compound	space group	functional	predicted band gap [eV]
Th3Sc2In2Co3S10	Cc	ML-r²SCANh	1.55